# Learned estimates of DFT results for known or invented materials (not calculations)

With ML-r2SCAN, we obtain for trizinc divanadate (P2_1/c, no. 14) (temp. 300 K) a 100 × κC/(κP + κC) of 33.6.

With ML-r2SCAN, we obtain for LuSc3(BO3)4 (P-1, no. 2) (temp. 300 K) a 100 × κC/(κP + κC) of 6.8.

With ML-r2SCAN+U, we obtain for CuCo2(AsO4)2 (P-1, no. 2) (temp. 300 K) a 100 × κC/(κP + κC) of 3.6.

With ML-r2SCAN, we obtain for V2ZnGeSb2O11 (P-1) (at 300 K) a 100 × κC/(κP + κC) of 13.7.

With ML-r2SCAN+rVV10, we obtain for SrY2S4 (I-42d, no. 122) (temp. 300 K) a 100 × κC/(κP + κC) of 15.7.

With ML-r2SCAN+rVV10, we obtain for C6H7ClN2O2 (P-1) (at 300 K) a 100 × κC/(κP + κC) of 19.1.

With ML-r2SCAN+rVV10, we obtain for aluminum oxide iodide (Pmmn, no. 59) (temp. 300 K) a 100 × κC/(κP + κC) of 1.0.

With ML-r2SCAN, we obtain for cadmium difluoride (Ibam, no. 72) (temp. 300 K) a 100 × κC/(κP + κC) of 14.3.